Crystal	Functional	Remark	n-type Schottky barrier [eV]
Ir(110)–1L-WSSe (Se side down) interface	ML-r2SCAN+rVV10 with HSE06 band edges	this method failed a lab check	1.1
Ta<sub>2</sub>Se–1L-MoTe<sub>2</sub> interface	ML-r2SCAN+rVV10 with HSE06 band edges	this method failed a lab check	0.3
Co(0001)–1L-PbI<sub>2</sub> interface	ML-r2SCAN+rVV10 with HSE06 band edges	this method failed a lab check	0.0
Ni(111)–1L-MoTe<sub>2</sub> interface	ML-r2SCAN+rVV10 with HSE06 band edges	this method failed a lab check	0.7
WSi<sub>2</sub>(110)–1L-WS<sub>2</sub> interface	ML-r2SCAN+rVV10 with HSE06 band edges	this method failed a lab check	0.5
monolayer α-In2Se3 (octahedral In down) on CoSi2(111)	ML-r2SCAN+rVV10 with HSE06 band edges	this method failed a lab check	-0.4
monolayer PdSe2 on Sn(100)	ML-r2SCAN+rVV10 with HSE06 band edges	this method failed a lab check	0.7
monolayer BiOI on Ag(110)	ML-r2SCAN+rVV10 with HSE06 band edges	this method failed a lab check	-0.6
Rh(100)–1L-ZrNCl interface	ML-r2SCAN+rVV10 with HSE06 band edges	this method failed a lab check	0.2
monolayer MoSe2 on Tl(0001)	ML-r2SCAN+rVV10 with HSE06 band edges	this method failed a lab check	0.4
IrTe<sub>2</sub>–1L-WSSe (Se side down) interface	ML-r2SCAN+rVV10 with HSE06 band edges	this method failed a lab check	1.4
TiN(100)–1L-α-In<sub>2</sub>Se<sub>3</sub> (octahedral In down) interface	ML-r2SCAN+rVV10 with HSE06 band edges	this method failed a lab check	-0.6
monolayer PtTe2 on Pt(100)	ML-r2SCAN+rVV10 with HSE06 band edges	this method failed a lab check	1.0
Pd(111)–1L-PdSe<sub>2</sub> interface	ML-r2SCAN+rVV10 with HSE06 band edges	this method failed a lab check	1.0
VS<sub>2</sub>–1L-PtSe<sub>2</sub> interface	ML-r2SCAN+rVV10 with HSE06 band edges	this method failed a lab check	1.2
PdTe<sub>2</sub>–1L-HfSe<sub>2</sub> interface	ML-r2SCAN+rVV10 with HSE06 band edges	this method failed a lab check	0.3
Rh(111)–1L-WSSe (Se side down) interface	ML-r2SCAN+rVV10 with HSE06 band edges	this method failed a lab check	1.1
Co(0001)–1L-SnS<sub>2</sub> interface	ML-r2SCAN+rVV10 with HSE06 band edges	this method failed a lab check	0.4
monolayer WSSe (Se side down) on Ru(0001)	ML-r2SCAN+rVV10 with HSE06 band edges	this method failed a lab check	1.0
Mo(111)–1L-GaSe interface	ML-r2SCAN+rVV10 with HSE06 band edges	this method failed a lab check	1.2
In(101)–1L-ZrSe<sub>3</sub> interface	ML-r2SCAN+rVV10 with HSE06 band edges	this method failed a lab check	0.4
VS<sub>2</sub>–1L-HfSe<sub>2</sub> interface	ML-r2SCAN+rVV10 with HSE06 band edges	this method failed a lab check	0.8
PtTe–1L-antimonene interface	ML-r2SCAN+rVV10 with HSE06 band edges	this method failed a lab check	1.1
Cd(10-10)–1L-BiOCl interface	ML-r2SCAN+rVV10 with HSE06 band edges	this method failed a lab check	-0.3
Pb(110)–1L-TiS<sub>3</sub> interface	ML-r2SCAN+rVV10 with HSE06 band edges	this method failed a lab check	0.2
Pd(110)–1L-PtS<sub>2</sub> interface	ML-r2SCAN+rVV10 with HSE06 band edges	this method failed a lab check	1.2
Cr(110)–1L-GaTe interface	ML-r2SCAN+rVV10 with HSE06 band edges	this method failed a lab check	0.6
TiC(100)–1L-Bi<sub>2</sub>Se<sub>3</sub> interface	ML-r2SCAN+rVV10 with HSE06 band edges	this method failed a lab check	-0.7
NiSi<sub>2</sub>(111)–1L-WSi<sub>2</sub>N<sub>4</sub> interface	ML-r2SCAN+rVV10 with HSE06 band edges	this method failed a lab check	1.5
monolayer WSSe (Se side down) on NbSe2	ML-r2SCAN+rVV10 with HSE06 band edges	this method failed a lab check	2.0
Sb(01-12)–1L-WSe<sub>2</sub> interface	ML-r2SCAN+rVV10 with HSE06 band edges	this method failed a lab check	0.8
ZrC(100)–1L-ZrSe<sub>2</sub> interface	ML-r2SCAN+rVV10 with HSE06 band edges	this method failed a lab check	0.2